Learned estimates of DFT results for possibly hypothetical materials (not calculations)

| Compound | Functional | Remark | Valence offset (film less substrate) [eV] |
|---|---|---|---|
| Fdd2 PtF4(110) on P42/nmc HfO2(001), fit 2 | ML-r²SCAN+rVV10 with HSE06 band edges | - | 0.18 |
| tetragonal TlSe(100)/cubic CdTe(110) interface | ML-r²SCAN+rVV10 with HSE06 band edges | - | 0.03 |
| rhombohedral MgAl2Se4(0001)/yellow TlI(001) interface | ML-r²SCAN+rVV10 with HSE06 band edges | - | 0.14 |
| cubic AlP(100)/hexagonal MoTe2(0001) interface | ML-r²SCAN+rVV10 with HSE06 band edges | - | -0.09 |
| orthorhombic Sc2S3(001)/monoclinic As2Te3(001) interface | ML-r²SCAN+rVV10 with HSE06 band edges | - | -0.92 |
| monoclinic HfSe3(001)/cubic ZnSe(110) interface | ML-r²SCAN+rVV10 with HSE06 band edges | - | 0.28 |
| monoclinic AlGa3N4(010) [wurtzite (11-20)]/cubic BaTe(100) interface | ML-r²SCAN+rVV10 with HSE06 band edges | - | -1.19 |
| orthorhombic Ba2ZnBi2(010)/rhombohedral CaCN2(01-12) interface | ML-r²SCAN+rVV10 with HSE06 band edges | - | 3.05 |
| cubic NaBr(100)/rhombohedral Sr3P2O8(01-12) interface | ML-r²SCAN+rVV10 with HSE06 band edges | - | 0.84 |
| monoclinic MgWO4(010)/tetragonal CdSiAs2(110) interface | ML-r²SCAN+rVV10 with HSE06 band edges | - | -3.35 |
| orthorhombic perovskite BaTiO3(100)/hexagonal K3As(0001) interface | ML-r²SCAN+rVV10 with HSE06 band edges | - | -3.02 |
| half-Heusler NdPdBi(100)/hexagonal InN(10-10) interface | ML-r²SCAN+rVV10 with HSE06 band edges | 4f levels left out | 1.62 |
| orthorhombic MgB4(001)/trigonal Ag2BaS2(0001) interface | ML-r²SCAN+rVV10 with HSE06 band edges | - | 1.84 |
| I41/amd BaCu2O2(112) on Ia-3 Gd2O3(110) | ML-r²SCAN+rVV10 with HSE06 band edges | 4f levels left out | 1.64 |
| Fm-3m YN(100) on I-42d CuPN2(101) | ML-r²SCAN+rVV10 with HSE06 band edges | - | 0.80 |
| cubic ScN(100)/orthorhombic As2SO6(001) interface | ML-r²SCAN+rVV10 with HSE06 band edges | - | 2.95 |
| hexagonal MnTe(10-12)/cubic BaSnO3(100) interface | ML-r²SCAN+rVV10 with HSE06 band edges | - | 2.96 |
| cubic ZnS(110)/tetragonal RbAlF4(001) interface | ML-r²SCAN+rVV10 with HSE06 band edges | - | 0.66 |
| tetragonal Pb2ZrTiO6(110) [perovskite (100)]/hexagonal MgTe(10-10) interface | ML-r²SCAN+rVV10 with HSE06 band edges | - | -1.83 |
| cubic SrTe(100)/tetragonal Ba4Sb2O(001) interface | ML-r²SCAN+rVV10 with HSE06 band edges | - | -0.85 |
| monoclinic HfS3(001)/cubic Ge(100) interface, lattice match 3 | ML-r²SCAN+rVV10 with HSE06 band edges | - | -1.39 |
| trigonal HfS2(0001)/orthorhombic InSbS3(001) interface | ML-r²SCAN+rVV10 with HSE06 band edges | - | -0.32 |
| cubic CsF(110)/B3 AlSb(110) interface | ML-r²SCAN+rVV10 with HSE06 band edges | - | -4.66 |
| cubic CaSe(100)/cubic InP(110) interface | ML-r²SCAN+rVV10 with HSE06 band edges | - | -0.43 |
| cubic Ar(100)/orthorhombic Sb2Se3(100) interface | ML-r²SCAN+rVV10 with HSE06 band edges | - | -5.50 |
| Pbam Ca2SnO4(010) on F-43m ZnTe(110) | ML-r²SCAN+rVV10 with HSE06 band edges | - | -2.71 |
| orthorhombic FeSe2(101)/rhombohedral LaCuO2(01-12) interface | ML-r²SCAN+rVV10 with HSE06 band edges | - | 0.78 |
| tetragonal CuAlS2(110)/rhombohedral Al2O3(0001) interface | ML-r²SCAN+rVV10 with HSE06 band edges | - | 2.85 |
| R-3m RbHoO2(0001) on R-3m KErTe2(10-14) | ML-r²SCAN+rVV10 with HSE06 band edges | 4f levels left out | 0.97 |
| orthorhombic Ag2SiO3(001)/anti-K2NiF4-type Ca4Bi2O(001) interface | ML-r²SCAN+rVV10 with HSE06 band edges | - | -2.12 |
| cubic FeS2(100)/layered perovskite Ca3Ti2O7(100) interface | ML-r²SCAN+rVV10 with HSE06 band edges | - | 0.17 |
| Pnma YScO3(110) on P63/mmc SrCuAs(0001), fit 2 | ML-r²SCAN+rVV10 with HSE06 band edges | - | -4.47 |